Estimated by a model fitted to DFT

Compound  Method  Remark  Result
NiSi(111)/DyH₂(110) interface  estimated r²SCAN+rVV10  -  interface separation energy 2.53 J/m2
Cu(001) deposited on V₂C(110)  estimated r²SCAN+rVV10  this method has passed no lab check, and failed one on pairs that react  work of interfacial separation per unit area 3.52 J/m2
LaMg(100)/V(110) interface  estimated r²SCAN+rVV10  -  interface separation energy 2.59 J/m2
β-Co(110)/HfH₂(112) interface  estimated r²SCAN+rVV10  -  interface separation energy 3.23 J/m2
Ta₂B(101)/TiTc(100) interface  estimated r²SCAN+rVV10  -  interface separation energy 5.55 J/m2
Ge₂Sb₂Te₅(0001)/KNdS₂(0001) interface  estimated r²SCAN+rVV10  -  interface separation energy 0.27 J/m2
CuZn(110) on BeAl2O4(100) (olivine structure)  estimated r²SCAN+rVV10  this method failed a lab check: a work of adhesion's change between two substrates  work of interfacial separation per unit area 1.31 J/m2
Ir(001) deposited on Y-ended YB₂(11−21)  estimated r²SCAN+rVV10  this method has passed no lab check, and failed one on pairs that react  work of interfacial separation per unit area 4.04 J/m2